Machine-learning estimates, not calculations

compound & functional & remark & W_sep [J/m^2] \\
\hline
orthorhombic BiTaO4 (100) with a cubic LaPd3 (111) overlayer & surrogate r2SCAN+rVV10 & this method failed a lab check: work of separation & 1.64 \\
CsCl-type ErMg (100) with a tetragonal CoGa3 (001) overlayer & surrogate r2SCAN+rVV10 & - & 3.19 \\
P63/mmc Zr(0001) on P4/mbm V3B2(100) & surrogate r2SCAN+rVV10 & - & 5.06 \\
rhombohedral Ca2AsI (10-14) with a hexagonal Hf (0001) overlayer & surrogate r2SCAN+rVV10 & this method failed a lab check: work of separation & 1.23 \\
hexagonal PbI2 (0001) [4H polytype] with a rhombohedral KHoS2 (10-11) overlayer & surrogate r2SCAN+rVV10 & - & 0.18 \\
cubic CoGa (110) with a β-Ta2N (11-2-1) overlayer & surrogate r2SCAN+rVV10 & - & 3.49 \\
MgCu2-type HfMo2 (110) with a rhombohedral Y2C (10-14) overlayer & surrogate r2SCAN+rVV10 & - & 2.93 \\
orthorhombic ZnSiN2 (010) with a hexagonal ZnO (10-10) overlayer & surrogate r2SCAN+rVV10 & - & 1.97 \\